Neural-network predictions for known or invented materials (not calculations):

[ML-r2SCAN meta-GGA] ScB12/SiGe(110) stack: interface energy = 1.39 J/m²
[ML-DFT (PBEsol)] Cs1 Ge1 Li2 O4 Tl1 [Ima2, #46]: shear modulus = 22.4 GPa